A fitted model's guesses for real and hypothetical materials (not first-principles results):

With ML-r2SCAN+rVV10, we obtain for the TlBr(110)/cubic CdSe(100) interface a potential step due to the interface dipole of -0.4 eV. With ML-r2SCAN+rVV10, we obtain for the Hf₅Ge₃(101̄0)/CuGaSe₂(110) interface a potential step due to the interface dipole of -0.8 eV. With ML-r2SCAN+rVV10, we obtain for the rhombohedral GeTe(112̄0)/BaSe₃(001) interface a potential step due to the interface dipole of -0.1 eV. With ML-r2SCAN+rVV10, we obtain for P6/mmm TaB2(0001) on P21 Te2O5(100), fit 3 a potential step due to the interface dipole of -1.9 eV. Calculations on the CsICl₂(011̄2)/cubic CuI(110) interface with ML-r2SCAN+rVV10 yield a potential step due to the interface dipole of -0.3 eV. With ML-r2SCAN+rVV10, we obtain for the hexagonal NbN(101̄1)/MgTe(101̄0) interface a potential step due to the interface dipole of -0.6 eV. Calculations on the KMgH₃(100)/Sr₂Nb₂O₇(010) interface with ML-r2SCAN+rVV10 yield a potential step due to the interface dipole of -0.7 eV. Calculations on the WSe₂(0001)/orthorhombic CaSnO₃(010) interface with ML-r2SCAN+rVV10 yield a potential step due to the interface dipole of -0.5 eV. Calculations on the YGe₃(010)/La₂Si₂O₇(001) interface with ML-r2SCAN+rVV10 yield a potential step due to the interface dipole of 0.2 eV. Calculations on the InP(110)/SrS(100) interface with ML-r2SCAN+rVV10 yield a potential step due to the interface dipole of 1.4 eV. With ML-r2SCAN+rVV10, we obtain for the AgLaOS(001)/hexagonal MoS₂(0001) interface a potential step due to the interface dipole of -0.2 eV. Calculations on the TaVO₅(101)/InGaN₂(110) [wurtzite (10-10)] interface with ML-r2SCAN+rVV10 yield a potential step due to the interface dipole of 1.3 eV. With ML-r2SCAN+rVV10, we obtain for the TeO₂(100)/CaF₂(111) interface, fit 3 a potential step due to the interface dipole of -0.2 eV. With ML-r2SCAN+rVV10, we obtain for the AlPO₄(0001)/InGaO₃(0001) interface a potential step due to the interface dipole of 2.0 eV. Calculations on the PbSe(100)/ZnSe₂(110) interface with ML-r2SCAN+rVV10 yield a potential step due to the interface dipole of -0.4 eV. With ML-r2SCAN+rVV10, we obtain for the TmN(100)/BaAgP(101̄0) interface a potential step due to the interface dipole of -0.3 eV. Calculations on the CuRhO₂(011̄2)/SrO(100) interface with ML-r2SCAN+rVV10 yield a potential step due to the interface dipole of 2.2 eV. With ML-r2SCAN+rVV10, we obtain for the Al(111)/MgB₄(001) interface, fit 3 a potential step due to the interface dipole of -0.3 eV. Calculations on the MnTiO₃(011̄2)/NaF(100) interface, fit 2 with ML-r2SCAN+rVV10 yield a potential step due to the interface dipole of 1.6 eV. Calculations on P21/c LaVO4(010) on I4/mmm BaO2(110) with ML-r2SCAN+rVV10 yield a potential step due to the interface dipole of 1.5 eV. Calculations on Pnma YScO3(100) on I-42d CuGaS2(103) with ML-r2SCAN+rVV10 yield a potential step due to the interface dipole of -1.5 eV. With ML-r2SCAN+rVV10, we obtain for the CaGeN₂(001)/Si(110) interface, fit 2 a potential step due to the interface dipole of -1.6 eV. Calculations on P6/mmm NbAu2(10-11) on R-3c AlF3(01-12) with ML-r2SCAN+rVV10 yield a potential step due to the interface dipole of -1.0 eV. With ML-r2SCAN+rVV10, we obtain for the Bi₂Se₃(0001)/hexagonal Si₃N₄(101̄0) interface a potential step due to the interface dipole of -0.8 eV.